Machine-learning estimates, not calculations

| Compound | Method | Remark | W_sep [J m⁻²] |
|---|---|---|---|
| Pm-3m FeNi3(111) on P4/nmm ZrSiSe(001) | ML-estimated r2SCAN+rVV10 | - | 1.58 |
| TbTe(100) deposited on B6As(0001) | ML-estimated r2SCAN+rVV10 | this method failed a lab check: work of separation | 1.65 |
| Pm-3m SrHg(111) on Pm-3m HfIr3(111) | ML-estimated r2SCAN+rVV10 | - | 2.67 |
| Fm-3m Li2S(111) on I-42d CuInSe2(101) | ML-estimated r2SCAN+rVV10 | - | 0.4 |
| LaGa2(10-12) deposited on Ni3Si(111) | ML-estimated r2SCAN+rVV10 | - | 2.58 |
| TaAs(001) deposited on Mo5Ge3(110) | ML-estimated r2SCAN+rVV10 | - | 4.89 |
| Sb2Te3(0001) deposited on Cd2GeAs4(100) | ML-estimated r2SCAN+rVV10 | - | 0.38 |
| LaSn3(111) deposited on TaVO5(010) | ML-estimated r2SCAN+rVV10 | this method failed a lab check: work of separation | 1.04 |
| Pnma Ir2Si(001) on P-421m BaTe3(001) | ML-estimated r2SCAN+rVV10 | this method failed a lab check: work of separation | 1.96 |
| Pt2Si(100) deposited on cubic CuI(100) | ML-estimated r2SCAN+rVV10 | this method failed a lab check: work of separation | 1.08 |
| Ti3O(10-10) deposited on BeO(0001)B | ML-estimated r2SCAN+rVV10 | this method failed a lab check: work of separation | 2.32 |
| Ru(10-10) deposited on tetragonal ZrO2(100) | ML-estimated r2SCAN+rVV10 | this method failed a lab check: work of separation | 1.82 |
| Pd3Te2(010) deposited on CuScO2(11-20) | ML-estimated r2SCAN+rVV10 | this method failed a lab check: work of separation | 0.94 |
| P6222 NbSi2(10-10) on I-4 BAsO4(100) | ML-estimated r2SCAN+rVV10 | this method failed a lab check: work of separation | 1.86 |
| HoRh(111) deposited on Ta4N5(100) | ML-estimated r2SCAN+rVV10 | - | 3.23 |
| Nb5Se4(110) deposited on Ga3PO7(11-20) | ML-estimated r2SCAN+rVV10 | this method failed a lab check: work of separation | 1.67 |